# A fitted model's guesses for materials that may not exist (not simulated directly)

* B11H8AuCl2O in Cc: ML-DFT-r2SCAN r2SCAN gap without the coupling 2.90 eV
* lithium lead selenide (Li₂PbSe₃) in #36: ML-DFT-r2SCAN r2SCAN gap without the coupling 1.09 eV
* RbLiZrS3 in P21/m: ML-DFT-r2SCAN r2SCAN gap without the coupling 1.87 eV
* B₆H₁₁N₃O₆ in #2: ML-DFT-r2SCAN r2SCAN gap without the coupling 5.96 eV